These calculated values have been blurred a little, so none is exact

Compound, Symmetry, System, Theory, Remark, Result
4H-SiC, -, C-on-Si antisite adjacent to a substitutional vanadium impurity at the Si site, approximate HSE06, -, binding energy (energy released on pairing) for neutral pair from neutral constituents -0.17 eV
theta-Al₂O₃, -, F_O–F_O center, approximate HSE06, -, (0/-) thermodynamic transition level below the conduction band edge 0.64 eV
monoclinic HfO₂, -, La_Hf–Ta_Hf center, approximate HSE06, the host may rearrange around La_Hf–Ta_Hf(+2); the host may rearrange around La_Hf(+1), binding energy (energy released on pairing) for La_Hf⁺ + Ta_Hf⁺ -> (La_Hf–Ta_Hf)²⁺ 0.2 eV
GaN, -, Mn_Ga–Gaᵢ center, approximate HSE06, Mn_Ga–Ga_i(+2) has rearranged away from the named sites, binding energy (energy released on pairing) for Mn_Ga⁻ + Gaᵢ³⁺ -> (Mn_Ga–Gaᵢ)²⁺ 3.74 eV
Si, -, Sn_Si–Va_Si center, approximate HSE06, -, binding energy (energy released on pairing) for Sn_Si⁰ + Va_Si⁺ -> (Sn_Si–Va_Si)⁺ 1.45 eV
beta-Si₃N₄, -, Al_Si–Si_N center, approximate HSE06, -, binding energy (energy released on pairing) for Fermi level at the conduction band minimum -1.15 eV
zinc-blende GaAs, F-43m, N on As's site next to a vacancy of Ga, approximate HSE06, v_Ga can rearrange into a lower defect, binding energy (energy released on pairing) for N_As⁰ + Va_Ga⁻ -> (N_As–Va_Ga)⁻ 0.25 eV
beta-Ga2O3, C2/m, Zr on Ga's site next to a vacancy of Ga, approximate HSE06, Zr_Ga–v_Ga can rearrange into a lower defect; v_Ga can rearrange into a lower defect, binding energy (energy released on pairing) for Zr_Ga⁺ + Va_Ga³⁻ -> (Zr_Ga–Va_Ga)²⁻ 1.12 eV
HfZrO₄, Pc, "Y_Hf–Va_O center, long-range-ordered alloy", approximate HSE06, -, (-/3-) thermodynamic transition level above the valence band edge 4.98 eV
GaP, -, Zn_Ga–Va_Ga center, approximate HSE06, the host may rearrange around Zn_Ga–v_Ga(-2); Zn_Ga–v_Ga can rearrange into a lower defect, (2-/3-) thermodynamic transition level above the valence band edge 1.02 eV
alpha-quartz SiO₂, P3₂21, S_O–Va_Si center, approximate HSE06, -, (2+/0) thermodynamic transition level above the valence band edge 4.08 eV
hexagonal La₂O₃, -, Ge_La–Zr_La center, approximate HSE06, the host may rearrange around Ge_La–Zr_La(+3), binding energy (energy released on pairing) for Ge_La⁺ + Zr_La⁺ + h⁺ -> (Ge_La–Zr_La)³⁺ -0.25 eV
zincblende BAs, -, "Mo diffusing interstitially, charge state +1, unpaired electrons: 1", approximate r2SCAN, "If the spin changes on the way, to 3 unpaired electrons, the barrier in r2SCAN could be as low as 3.10 eV; If the spin changes on the way, to 3 unpaired electrons, the barrier in HSE06 could be as low as 3.05 eV", 3D migration barrier 3.42 eV
sinoite (Si₂N₂O), -, Va_N–Va_Si center, approximate HSE06, v_N–v_Si(-3) can rearrange into a lower defect; v_N–v_Si(-3) may not be converged; v_N–v_Si can rearrange into a lower defect; v_N can rearrange into a lower defect; the host may rearrange around v_Si(-2); v_Si can rearrange into a lower defect, binding energy (energy released on pairing) for Va_N⁻ + Va_Si²⁻ -> (Va_N–Va_Si)³⁻ 4.88 eV
zincblende ZnS, -, "migration of the Si_Zn–Va_Zn pair, charge state 0", approximate r2SCAN, -, 3D migration barrier 2.41 eV
diamond-cubic Ge, Fd-3m, Bi on Ge's site next to Ga on Ge's site, approximate HSE06, -, binding energy (energy released on pairing) for Fermi level in the middle of the gap 0.56 eV
InP, -, C_P–Va_P center, approximate HSE06, -, binding energy (energy released on pairing) for neutral pair from neutral constituents 1.62 eV
bixbyite Y₂O₃, -, "Na diffusing interstitially, charge state +1", approximate r2SCAN, -, 3D migration barrier 0.85 eV
monoclinic ZrO2, P21/c, N on O's site next to Sr on Zr's site, approximate HSE06, N_O–Sr_Zr(+5) may not be converged; the host may rearrange around Sr_Zr(0), binding energy (energy released on pairing) for N_O⁵⁺ + Sr_Zr⁰ -> (N_O–Sr_Zr)⁵⁺ 1.39 eV
bulk 2H-WSe₂, -, "Sb diffusing interstitially, charge state 0, unpaired electrons: 1", approximate r2SCAN, "r2SCAN's barrier changed by -0.13 eV from the smaller supercell to the larger, so it may not be converged in the cell's size", energy barrier for migration within the (0 0 1) plane 0.31 eV
rhombohedral perovskite LaAlO₃, -, Va_La–Hᵢ center, approximate HSE06, the host may rearrange around v_La–H_i(+2); a lower state of v_La–H_i(+2) may be missing, binding energy (energy released on pairing) for Va_La⁺ + Hᵢ⁺ -> (Va_La–Hᵢ)²⁺ 1.95 eV
cubic diamond (C), -, Si_C–Sn_C center, approximate HSE06, -, binding energy (energy released on pairing) for Fermi level in the middle of the gap -3.41 eV